Estimated by a model fitted to DFT

## monoclinic hafnium oxide, interstitial vanadium atom complexed with Ca incorporated on the Hf sublattice
ML-HSE results
binding energy (positive if they attract) (Ca_Hf(-2) + vanadium_i(+3) → Ca_Hf–vanadium_i(+1)): 2.02 eV